Estimates from a network trained on simulations for known or invented materials (not simulated directly)

| crystal | space group | method | result |
|---|---|---|---|
| ZrNiCu | I4mm | ML-DFT-r2SCAN | Drude plasma energy ħΩ_p 4.33 eV |
| Ta₃Se₄S₂ | P-6m2 | ML-r²SCAN+rVV10 | Drude plasma energy ħΩ_p 1.68 eV |
| Ac₆AgS₅ (actinium silver sulfide) | P4/mmm | ML-r²SCAN+rVV10 | Drude plasma energy ħΩ_p 3.21 eV |
| Ta-Ir-Pd-Ru compound TaIr₉Pd₉Ru₂ | P6₃/m | ML-DFT-r2SCAN | Drude plasma energy ħΩ_p 3.63 eV |
| CeY2Si6Rh6 | C2/m | ML-DFT-r2SCAN | Drude plasma energy ħΩ_p 2.66 eV |
| Y₃AuGe₃ (yttrium gold germanide) | C2/m | ML-DFT-r2SCAN | Drude plasma energy ħΩ_p 2.13 eV |
| Ta-Rh-Cu compound TaRh₂Cu | P4/mmm | ML-DFT-r2SCAN | Drude plasma energy ħΩ_p 3.03 eV |
| Nd₆MgS₈ (neodymium magnesium sulfide) | Fm-3m | ML-DFT-r2SCAN | r2SCAN plasma frequency 4.08 eV |
| Y-Pd-Pt compound Y₇Pd₂Pt₂ | Imm2 | ML-DFT-r2SCAN | Drude plasma energy ħΩ_p 1.98 eV |
| Sc-Zr-Co compound Sc₄ZrCo | C2/m | ML-DFT-r2SCAN | Drude plasma energy ħΩ_p 2.35 eV |
| TiNi₄B₂ (titanium nickel boride) | Cmmm | ML-DFT-r2SCAN | Drude plasma energy ħΩ_p 4.88 eV |
| AuMo₆Te₆ (gold molybdenum telluride) | C2 | ML-DFT-r2SCAN | Drude plasma energy ħΩ_p 1.19 eV |
| Sc-Zr-Ga compound Sc₅ZrGa₆ | Cmmm | ML-DFT-r2SCAN | Drude plasma energy ħΩ_p 3.41 eV |
| Y₄N (yttrium nitride) | P-3m1 | ML-DFT-r2SCAN | Drude plasma energy ħΩ_p 1.83 eV |
| Cr-Ni-Ir compound Cr₂Ni₅Ir | Pbam | ML-DFT-r2SCAN | Drude plasma energy ħΩ_p 3.75 eV |
| Hf₃Ti₂B₆ (hafnium titanium boride) | Cmmm | ML-DFT-r2SCAN | Drude plasma energy ħΩ_p 3.84 eV |
| CaLaCo | I41/amd | ML-DFT-r2SCAN | Drude plasma energy ħΩ_p 1.87 eV |
| ZrTa₇Nb₁₂Sn₇C₁₃ | I4/mmm | ML-DFT-r2SCAN | Drude plasma energy ħΩ_p 3.70 eV |
| Mn-Cr-Ag-Pd compound Mn₃CrAg₆Pd₆ | P6₃mc | ML-DFT-r2SCAN | Drude plasma energy ħΩ_p 3.91 eV |
| Mo₆RuTe (molybdenum ruthenium telluride) | Pm-3 | ML-DFT-r2SCAN | Drude plasma energy ħΩ_p 3.91 eV |
| SrOsPtGe₂ (strontium osmium platinum germanide) | P4/nmm | ML-DFT-r2SCAN | Drude plasma energy ħΩ_p 3.91 eV |
| Sc3SrN | C2/m | ML-DFT-r2SCAN | Drude plasma energy ħΩ_p 1.69 eV |
| Y4TaPd5Pt4 | Pmma | ML-DFT-r2SCAN | Drude plasma energy ħΩ_p 3.08 eV |
| As₄ScRh₃ | Pmmm | ML-DFT-r2SCAN | Drude plasma energy ħΩ_p 3.90 eV |